Estimated by a model fitted to DFT

* polar orthorhombic HfO2 (Pca21, #29), Re interstitial migration, 3+ charge state: ML-predicted r²SCAN migration barrier 2.86 eV
* monoclinic ZrO2 (P21/c, #14), Be_i–W_Zr complex: surrogate HSE (remark: shallow levels aren't counted) transition level (0/2+) above Ev 4.2 eV